Estimated by a model fitted to DFT

interface between lanthanum(111) and magnesium gallate (001) (spinel type) / ML-predicted r²SCAN+rVV10 (remark: this method failed a lab check: a work of adhesion's change between two substrates) / interfacial work of separation 1.31 J/m^2
Pm-3m Ca3SnO(110) on Amm2 BaTiO3(010) / ML-predicted r²SCAN+rVV10 / interfacial work of separation 0.95 J/m^2
Ge2As2Te5(0001) (P-3m1) grown on zinc telluride (111)A (F-43m) / ML-predicted r²SCAN+rVV10 / interfacial work of separation 0.33 J/m^2
PrCd(100) (Pm-3m) grown on Ir3Ge7(100) (Im-3m) / ML-predicted r²SCAN+rVV10 / interfacial work of separation 3.03 J/m^2
dinickel silicide (001) (Pnma) grown on Ru7B3(10-10) (P63mc) / ML-predicted r²SCAN+rVV10 / interfacial work of separation 4.94 J/m^2
vanadium(110) (Im-3m) grown on CaZn2As2(0001) (P-3m1) / ML-predicted r²SCAN+rVV10 (remark: this method failed a lab check: work of separation) / interfacial work of separation 2.51 J/m^2
strontium oxide (100) (Fm-3m) grown on terbium arsenate (110) (I41/amd) / ML-predicted r²SCAN+rVV10 / interfacial work of separation 0.6 J/m^2
YbIn(110) (Pm-3m) grown on molybdenum diboride (10-11) (R-3m) / ML-predicted r²SCAN+rVV10 / interfacial work of separation 3.12 J/m^2